Rough figures, taken from calculations and perturbed at random

| compound | system | method | remark | migration barrier (within the (1 1 1) plane) [eV] |
|---|---|---|---|---|
| CaF2 | C in interstitial configuration, q = -2, fluorite-type, unpaired electrons: 2 | approximate HSE06 | In r2SCAN a form with the displaced host atom further from the guest, or the host further rearranged, lies up to 0.3 eV below the lowest compact form | 0.55 |